Compound  Symmetry  Functional  Shear elastic modulus [GPa]
Fe3Ga3Ge4  #229  ML-DFT (r2SCAN)  51
Co3SnAg4  #71  ML-DFT (r2SCAN)  38.2
Ag2CuGeO4  #12  ML-r2SCAN+U  38.9
Ca5AuNb2  #140  ML-DFT (r2SCAN)  16.1
Hf4TaC5  Cm  ML-DFT (PBEsol)  210
CrP2O6  #136  ML-DFT (r2SCAN)  76
Al2P  #11  ML-DFT (r2SCAN)  39.1
Ti2PSe2  #166  ML-DFT (PBEsol)  30.2
Cd2MoO4(SeO3)  P21  ML-r2SCAN+rVV10  20.2
Ni3O(OH)4  #164  ML-r2SCAN+U  39.2
Ba5(BO3)3(CY)  #20  ML-DFT (r2SCAN)  33.6
Y2SnBi2Te2Se  Cmm2  ML-r2SCAN+rVV10  28.7
CaHf14ScAl2N10  #46  ML-DFT (r2SCAN)  117
SrSn2At6  Fm-3m  ML-DFT (r2SCAN)  6.3
GaF5  #57  ML-r2SCAN+U+rVV10  19.5
Nb2CrOs3  #164  ML-DFT (r2SCAN)  125